However they are worded, all statements below give machine-learned estimates of the named method's results, not calculations or measurements. Some random noise has been added.

Density functional theory with ML-HSE06 puts the pair binding strength (energy by which the neutral pair lies below its separate neutral constituents) for the first-neighbour pair formed by one W atom in an interstitial position and S on the Si sublattice in Si at about 1.0 eV.
Turning to Ga at a site normally held by Ge at the interface of ZrSi2 on Ge(110) (remark: an idealized interface), the ML-r2SCAN segregation energy (minimum dopant energy over interface sites minus its energy within the semiconductor) amounts to -0.4 eV.
Our ML-r2SCAN estimate of the segregation energy (minimum dopant energy over interface sites minus its energy within the semiconductor) for the P_Si substitutional defect located at the SiGe(001)/Hf2Si boundary (remark: an idealized interface) is -1.72 eV.
With exchange and correlation described by ML-HSE06, the neutral complex binding energy for Be on a host lattice site paired with the In-on-Si substitution at nearest-neighbour distance in Si (Fd-3m) is about 0.5 eV.
Our ML-HSE06 estimate of the binding energy (drop in energy from two distant neutral defects to one neutral pair) for the 1NN complex of the Sn-on-Ge substitution with one Ba atom in place of a host Ge atom in Ge is 0.11 eV.
With exchange and correlation described by ML-HSE06, the interstitial-to-cluster binding energy for the vacancy-dopant cluster SeV in Ge with one Ti atom in an interstitial position attached (remark: all defects neutral) is 3.1 eV.
[ML-r2SCAN] The bulk-to-interface transfer energy (dopant energy at the best interface site minus that in the semiconductor) for a substitutional Be atom located at the Ge(111)/YPt3 (relaxed from COD 1537937) boundary (remark: an idealized interface) is -0.8 eV.
The value we adopt for the ML-HSE06 binding energy of substitutional Y and Cr occupying one Si site side by side in silicon (remark: all defects neutral) is 2.41 eV.
